SiGe (110)–WN interface / ML-r2SCAN with HSE06 band edges (remark: this method failed a lab check) / electron injection barrier 0.55 eV
Rb₂CuTaSe₄ [Fddd] / ML-r²SCAN / K0 17.4 GPa
Sr14Ca7HfW7O44 [Pm] / ML-HSE / estimated bandgap 4.33 eV
crystalline Re gate electrode on HfO₂ / ML-r²SCAN (remark: a learned potential made the glass; this method failed a lab check) / Φm,eff 4.34 eV
HfAg₃ [Pm-3m] / ML-r2SCAN, quasi-harmonic to first order / r²SCAN orientation-averaged coefficient of linear thermal expansion at room temperature 14.9 ppm/°C
CsKCa₂As₂(001) surface [P4mm], from the bulk band edges / ML-r²SCAN / E_vac − E_VBM 2.10 eV
Rb5Na5Tl2S8 [P21/m], neutral S vacancy, S-rich / ML-r2SCAN+rVV10 / formation energy E_f 1.44 eV
BAs (001)–Ta₃B₄ interface / ML-r2SCAN with HSE06 band edges (remark: this method failed a lab check) / electron injection barrier 1.30 eV